# Learned estimates of DFT results for possibly hypothetical materials

Task: estimate the ML-r2SCAN result for tetragonal Ba2CaHf2O7 in I4/mmm.
Answer: ω_LO,max 748 cm⁻¹

Task: estimate the ML-r2SCAN result for monoclinic AgHoO8W2 in P2/c.
Answer: ω_LO,max 936 cm⁻¹

Task: estimate the ML-r2SCAN+U and HSE06 result for Ca4Cr3Te3As2O21 in P21/c.
Answer: ω_LO,max 912 cm⁻¹

Q: What does ML-r2SCAN give for Cu2O3 in Fdd2?
A: The ω_LO,max is 676 cm⁻¹.

Task: estimate the ML-r2SCAN+U and HSE06 result for tetragonal Ca3FeO7Sb in I4mm.
Answer: ω_LO,max 829 cm⁻¹

Task: estimate the ML-r2SCAN+rVV10 and r2SCAN result for rhombohedral BeSe5Zn4 in R3m.
Answer: ω_LO,max 497 cm⁻¹

Q: What does ML-r2SCAN give for La3NbO7 in Cmcm?
A: The ω_LO,max is 743 cm⁻¹.

Q: What does ML-r2SCAN give for SrY2CdO5 in Immm?
A: The ω_LO,max is 682 cm⁻¹.

Task: estimate the ML-r2SCAN result for rhombohedral F6KMo in R-3.
Answer: ω_LO,max 698 cm⁻¹

Q: What does ML-r2SCAN+U and HSE06 give for Sr2MnWO6 in P21/c?
A: The ω_LO,max is 767 cm⁻¹.

Q: What does ML-r2SCAN+U and HSE06 give for monoclinic CeF24Li4Pu3 in Cc?
A: The ω_LO,max is 675 cm⁻¹.

Q: What does ML-r2SCAN+U and HSE06 give for monoclinic Ga2Mo3O8 in C2/m?
A: The ω_LO,max is 755 cm⁻¹.

Task: estimate the ML-r2SCAN+rVV10 and r2SCAN result for triclinic Be3CdMgS4Se4Zn3 in P-1.
Answer: ω_LO,max 573 cm⁻¹

Q: What does ML-r2SCAN give for Li3Sb in P63/mmc?
A: The ω_LO,max is 400 cm⁻¹.

Q: What does ML-r2SCAN+U and PBEsol+U give for monoclinic BaCr4Fe4O18Sr in P2/c?
A: The ω_LO,max is 935 cm⁻¹.

Task: estimate the ML-r2SCAN result for tetragonal thoria in P42/nmc.
Answer: ω_LO,max 609 cm⁻¹